hexagonal TaS2(0001) contact on orthorhombic La2TiO5(010) by ML-r²SCAN+rVV10 with HSE06 band edges (remark: this method failed a lab check) -> n-type Schottky barrier height 4.1 eV
body-centered cubic Na(100) contact on cubic CsPbBr3(100) by ML-r²SCAN+rVV10 with HSE06 band edges (remark: this method failed a lab check) -> n-type Schottky barrier height -0.5 eV
(10-17)-oriented Ra4ZrO6 surface (space group R-3c) by ML-r2SCAN -> surface energy γ 0.6 J/m²
La3TiO4Cl5 (space group Pnma) by ML-r2SCAN -> bulk modulus B0 64 GPa
tricalcium tungstate (Ca3WO6) (space group P21/c) by ML-r2SCAN -> isotropic average of the lattice thermal conductivity tensor at 300 K without isotopic disorder (phonon Boltzmann equation, r2SCAN meta-GGA) 2.4 W/(m·K)
amorphous Ge13Se67S20 by ML-r²SCAN with HSE06's shift (remark: a learned potential made the glass; this method failed a lab check) -> predicted Tauc gap 1.8 eV
amorphous Si87C4N9 (ρ = 2.412 g/cm³) by ML-r²SCAN+rVV10 (remark: a learned potential made the glass) -> Young's modulus 129 GPa
CuC3NH4I (2L) by ML-r²SCAN+rVV10 (remark: this method failed a lab check) -> work of separation W_sep 0.22 J/m²
face-centered cubic Al(111)/zircon TbVO4(100) by ML-r²SCAN+rVV10 (remark: this method failed a lab check) -> W_sep 0.9 J/m²
GaN(000-1) covered by BePd by ML-r2SCAN -> γ_int 0.8 J/m²
body-centered cubic Ag3PO4(110)/cubic CsPbF3(100) interface by ML-r²SCAN+rVV10 with HSE06 band edges -> VBO (Ag3PO4 − CsPbF3) -0.8 eV
amorphous In44Sn36Zn20 oxide by ML-r2SCAN (remark: a learned potential made the glass) -> low-frequency dielectric constant 15
orthorhombic FeAl3Si2(001)/hexagonal Si3N4(0001) by ML-r²SCAN+rVV10 (remark: this method failed a lab check) -> W_sep 3.5 J/m²
amorphous 65.3Al2O3-26.4ZrO2-8.3PbO (mol%) by ML-r²SCAN+rVV10 (remark: a learned potential made the glass) -> Young's modulus 142 GPa
BAs(001) covered by ErBi by ML-r²SCAN with HSE06 band edges (remark: this method failed a lab check; 4f levels left out) -> n-type Schottky barrier height 1.2 eV
C6H4Cl2O2Se (space group P21/c) by ML-r²SCAN+rVV10 -> electron effective mass m* 4 m₀
(10-11)-oriented Be27PoS26 surface (space group P3m1), from the bulk band edges by ML-HSE06 -> E_vac − E_VBM 5.8 eV
cubic LaB6(111)/hexagonal WB2(0001) by ML-r²SCAN+rVV10 (remark: this method failed a lab check) -> W_sep 3.5 J/m²
LaRh3O6 (space group P4/m), neutral O vacancy (V_O), O-rich limit by ML-r2SCAN -> formation energy 3.2 eV
BiNbH2Br8 (space group C2/m) by ML-r²SCAN+rVV10 -> electron effective mass m* 2.1 m₀
amorphous 40.8Al2O3–43.7MgO–15.5SiO2 (mol%) by ML-HSE06 (remark: a learned potential made the glass) -> predicted Eg (with band tails) 5.0 eV
Cu(111)/LiGaO2(100) by ML-r²SCAN+rVV10 with HSE06 band edges -> n-type Schottky barrier height 1.9 eV
Bi(0001)/Ta-terminated Ta2B(001) by ML-r²SCAN+rVV10 (remark: this method failed a lab check) -> W_sep 2.0 J/m²
amorphous As11Te89 by an ML model of a learned potential -> mass density (ρ) 5.8 g/cc